ML estimates (not first-principles results)

When amorphous In40Si29Te31 is calculated with ML-r2SCAN with HSE06's shift (remark: a learned potential made the glass; this method failed a lab check), the estimated E_Tauc is 0.5 eV.
When Al9Ge metallic glass is calculated with ML-r2SCAN with HSE06's shift (remark: a learned potential made the glass; this method failed a lab check), the estimated E_Tauc is 2.1 eV.
When amorphous Zr42Ba32Al26 oxide is calculated with ML-r2SCAN with HSE06's shift (remark: a learned potential made the glass; this method failed a lab check), the estimated E_Tauc is 5.3 eV.
When amorphous Al60Sc21Si14Hf5 oxynitride with 40% N is calculated with ML-r2SCAN with HSE06's shift (remark: a learned potential made the glass; this method failed a lab check), the estimated E_Tauc is 4.4 eV.
When a-Al26.4Hf8.8La3.1O61.8 is calculated with ML-r2SCAN with HSE06's shift (remark: a learned potential made the glass; this method failed a lab check), the estimated E_Tauc is 6.0 eV.
When amorphous Nb47Ti34Zr19 oxide is calculated with ML-r2SCAN with HSE06's shift (remark: a learned potential made the glass; this method failed a lab check), the estimated E_Tauc is 4.1 eV.
We ran ML-r2SCAN with HSE06's shift on amorphous La67Hf24Nb9 oxide (remark: a learned potential made the glass; this method failed a lab check) and found that its estimated E_Tauc is 4.8 eV.
We ran ML-r2SCAN with HSE06's shift on a-BiSiSb (atomic ratio Bi:Si:Sb = 37:36:27) (remark: a learned potential made the glass; this method failed a lab check) and found that its estimated E_Tauc is 0.5 eV.
When a-Bi14.9La13.7Si9.5O61.9 is calculated with ML-r2SCAN with HSE06's shift (remark: a learned potential made the glass; this method failed a lab check), the estimated E_Tauc is 3.7 eV.
We ran ML-r2SCAN with HSE06's shift on a-AlAsTe (atomic ratio Al:As:Te = 14:38:48) (remark: a learned potential made the glass; this method failed a lab check) and found that its estimated E_Tauc is 0.8 eV.
We ran ML-r2SCAN with HSE06's shift on amorphous B41Al33Si26 oxynitride with 30% N (remark: a learned potential made the glass; this method failed a lab check) and found that its estimated E_Tauc is 5.4 eV.
We ran ML-r2SCAN with HSE06's shift on a-Si–Al–Y–O–N (28.6 at.% Si, 10.5 at.% Al, 1.2 at.% Y, 29.9 at.% O and 29.9 at.% N) (remark: a learned potential made the glass; this method failed a lab check) and found that its estimated E_Tauc is 5.0 eV.
When a-Al26.5Ca16.9O56.6 is calculated with ML-r2SCAN with HSE06's shift (remark: a learned potential made the glass; this method failed a lab check), the estimated E_Tauc is 5.4 eV.
When amorphous Ge14Te46S16Se24 is calculated with ML-r2SCAN with HSE06's shift (remark: a learned potential made the glass; this method failed a lab check), the estimated E_Tauc is 0.9 eV.
When amorphous Sn16Ge11Se66S7 is calculated with ML-r2SCAN with HSE06's shift (remark: a learned potential made the glass; this method failed a lab check), the estimated E_Tauc is 1.3 eV.
We ran ML-r2SCAN with HSE06's shift on a-SiSbSe (atomic ratio Si:Sb:Se = 6:45:49) (remark: a learned potential made the glass; this method failed a lab check) and found that its estimated E_Tauc is 0.9 eV.